Estimates, from a fitted model

Columns: ML-estimated thermal conductivity [W/m·K]; ML-estimated enthalpy of formation from the elements [eV/atom]
P21/c CuGeH8O4Cl6 1.52 -1.05
As0.8Sb0.2Pd 14.9 -0.42
AgGa5Se8 1.64 -0.68
YNi4Pd2O5F5 3.39 -1.99
R-3c Sc0.9Yb0.1InO3 5.9 -2.91
Hf1.12Rh0.98Cd0.18Sb0.72 7.3 -0.84
Pna21 CsGaS0.1Se1.9 0.73 -1.17
ordered K1.5Rb7.5MnGa3Te10 0.61 -0.99
ytterbium trihydride (R-3) 4.84 -0.51
GdHSi4O9 2.97 -3.06
P-43m Cu3NbS3.95Se0.05 3.90 -0.72
beryllium phosphide 19.6 -0.49
Ca0.999Tm0.001MoO4 3.85 -2.68
Y2MgAlCoO7 2.99 -3.18
LiGd0.21Lu0.79F4 3.66 -4.03
Sn0.48In0.52S 13.3 -0.58
AgLaSe2 0.92 -1.49
La2Sn2S7 1.02 -1.45
Ba6Bi2S10 0.67 -1.74
Er4P5.1As0.9O21 3.36 -3.07
P-3m1 Nd1.2Al0.8O3 3.54 -3.70